Note: every value here is a machine-learned estimate of the named method's result; none was calculated or measured. Some random noise has been added.

Going by surrogate r2SCAN, the dopant segregation energy (best interface site relative to the semiconductor interior, negative if the interface is preferred) for Sn at a site normally held by Si at the boundary between Si(111) and a film of PtIn2 (remark: an idealized interface) should be -0.5 eV.
If you need the interfacial dopant segregation energy for interstitial Cr at the Ge(111) face beneath a layer of VSi2 (remark: an idealized interface), surrogate r2SCAN gives -3.6 eV.
The best-site segregation energy that surrogate r2SCAN assigns to Mg at a site normally held by Ge sitting between the Er3Si5 film and the Ge(110) surface (remark: an idealized interface) is about -2.08 eV.
For substitutional Be located at the Si(001)/La5Si3 (relaxed from COD 1531377) boundary (remark: an idealized interface), the surrogate r2SCAN dopant segregation energy (positive if the dopant prefers the semiconductor interior to every interface site) is about -1.54 eV.
For reference, the surrogate r2SCAN energy of segregation (dopant at the optimal interface site minus dopant in the semiconductor) for Si substituting for Ge where La meets Ge(111) (remark: an idealized interface) is -0.20 eV.
If you need the segregation energy per atom (most stable interface position minus a position inside the semiconductor) for a substitutional Al atom placed at the Hf3Ge2 (U3Si2 type)-on-Si(001) interface (remark: an idealized interface), surrogate r2SCAN gives -1.52 eV.
Checked the surrogate r2SCAN interface segregation energy for one W atom in an interstitial position at the buried interface of FeB4-covered SiGe(001) (remark: an idealized interface) and got -2.0 eV.
For a single Co interstitial at an interface site in the V5Si3 (relaxed from COD 1539602)/Ge(001) stack (remark: an idealized interface), surrogate r2SCAN gives the bulk-to-interface segregation energy as -2.4 eV.
